A fitted model's guesses for real and hypothetical materials

the Ni host with Si solute at T = 550 K was studied in ML-r2SCAN, where its free energy of segregation to grain boundaries equals -0.4 eV.

Within ML-r2SCAN+rVV10, Pc Ag2ZnSiO4(010) on P4/nmm AgLaOS(102), fit 2 (remark: this method failed a lab check) is found to have a work of separation of 1.3 J/m².

Within ML-r2SCAN, BaCu(SO<sub>3</sub>)<sub>2</sub> (C2/c, No. 15) is found to have an electron effective mass of 20 m_e.

Within ML-r2SCAN+rVV10 with HSE06 band edges, As on Se's site in AgCd2GaSe4 (I-42m) (remark: further charges may be stable) is found to have a transition level above valence band (0/-1) of 0.8 eV.

Within ML-HSE06 + SOC, the junction between In<sub>0.9375</sub>Al<sub>0.0625</sub>As<sub>0.5625</sub>P<sub>0.4375</sub> and In<sub>0.1875</sub>Al<sub>0.8125</sub>As<sub>0.875</sub>Sb<sub>0.125</sub> (substrate: GaAs(110)) (remark: this method failed a lab check) is found to have a hole barrier from the first layer into the second of 0.2 eV.

Within ML-r2SCAN, K<sub>3</sub>AuH<sub>2</sub> (P4<sub>1</sub>2<sub>1</sub>2, No. 92) is found to have a formation energy of -0.2 eV/atom.

AgCo(SeO<sub>3</sub>)<sub>2</sub> (Pna2<sub>1</sub>, No. 33) was studied in ML-r2SCAN+U, where its predicted band gap equals 1.6 eV.

Td-MoTe<sub>2</sub>/SnSe monolayer was studied in ML-r2SCAN+rVV10, where its unrelaxed work of separation equals 0.4 J/m².

Within ML-r2SCAN, V<sub>2</sub>PdPt<sub>9</sub> (P4/mmm, No. 123) is found to have a bulk modulus of 254 GPa.

BaBi<sub>2</sub>Te<sub>4</sub> (Pnma, No. 62) was studied in ML-r2SCAN+rVV10 (remark: without LO-TO splitting), where its highest zone-center phonon equals 146 cm-1.

the junction between β-(Al<sub>0.75</sub>In<sub>0.25</sub>)<sub>2</sub>O<sub>3</sub> and β-(Al<sub>0.25</sub>Ga<sub>0.75</sub>)<sub>2</sub>O<sub>3</sub> (substrate: β-Al<sub>0.25</sub>In<sub>0.25</sub>Ga<sub>1.5</sub>O<sub>3</sub>(010)) was studied in an ML model of a dielectric-dependent hybrid + SOC (remark: this method failed a lab check), where its hole barrier from the first layer into the second equals -0.3 eV.

Within ML-r2SCAN+rVV10, the (10-2) surface of C10H8Br2N2Pd (C2/c) is found to have an ionization potential of 5.7 eV.